These calculated values have been blurred a little, so none is exact.

[approximate DFT-r2SCAN] The migration barrier for 3D percolation for migration of the vanadium interstitial in 3C-carborundum (q=+2, unpaired electrons: 3) (remark: If the spin changes on the way, to 1 unpaired electrons, the barrier in r2SCAN could be as low as 2.49 eV; If the spin changes on the way, to 1 unpaired electrons, the barrier in HSE06 could be as low as 2.58 eV) is 3.3 eV.
We consider a PtTe2/WTeS heterobilayer, for which the approximate r2SCAN+rVV10 with HSE06 band edges barrier height for electrons going from the bottom layer to the top layer is 0.15 eV.
For a vacancy of As next to a vacancy of B in cubic BAs (F-43m) (remark: v_As–v_B(-1) can rearrange into a lower defect; v_As–v_B can rearrange into a lower defect), approximate DFT-HSE06 gives the (0/-) defect level below the bottom of the conduction band as about 1.1 eV.
The approximate r2SCAN (VASP, relaxed) data give the electron barrier height shift for sample 3 of the contact of amorphous Ti0.33Si0.67 on silicon with Si replaced by As at plane 3, site 1 (4 Si neighbours) as -0.58 eV.
